Rough figures, taken from calculations and perturbed at random

When the Al–Be complex (Al_Si–Be_Si) in 4H-SiC is calculated with approximate HSE06 (remark: Al_Si–Be_Si(+1) may not be converged; at or just beyond a band edge in HSE06), the trap depth Ec − Et (1+/0) is 2.98 eV.